Rough figures, taken from calculations and perturbed at random

We ran approximate HSE06 on a Ge_Ga substitution paired with Mg replacing a Ga atom in wurtzite GaN and found that its binding energy (positive if they attract) (between neutral defects) is 3.94 eV.